# Surrogate-model predictions for possibly hypothetical materials

ordered CsK₀.₅RbLi₀.₅Sb (P6̄m2) by ML-r2SCAN+rVV10 → distance to the next valence band 0.005 eV